A fitted model's guesses for known or invented materials (not first-principles results)

ML-r2SCAN, from the Fermi surface gives trigonal Al1 H1 Rh3 (space group P321) a mean plasma frequency of 4.14 eV. ML-r²SCAN gives orthorhombic Cu1 Te2 (space group Pnnm) a plasma frequency of 4.85 eV.